MnSi/Ga2AsSb (001) stack by ML-r2SCAN with HSE06 band edges (remark: this method failed a lab check) => n-type barrier height 0.1 eV
Ti7V2TlSnC8 (C2/c, No. 15) by ML-r2SCAN meta-GGA => formation energy per atom -0.8 eV/atom
CaGe(112) slab (P4/mmm, No. 123) by ML-r2SCAN meta-GGA => work function Φ 2.9 eV
VSe2–single-layer PtSe2 interface by ML-r2SCAN+rVV10 => work of separation without relaxation 0.3 J/m2
film of cubic CdTe (111)B on hexagonal K3Sb (0001) by ML-r2SCAN+rVV10 with HSE06 band edges => VBO (CdTe relative to K3Sb) -0.7 eV
monolayer GaSe on PdTe2 by ML-r2SCAN+rVV10 with HSE06 band edges (remark: this method failed a lab check) => n-type barrier height 1.3 eV
ZrN on SiO2 by ML-r2SCAN meta-GGA (remark: a learned potential made the glass) => ideal work of separation with unrelaxed surfaces 1.7 J/m2
hexagonal Ru (10-10)/cubic SiC2N4 (110) by ML-r2SCAN+rVV10 with HSE06 band edges (remark: this method failed a lab check) => n-type barrier height 3.0 eV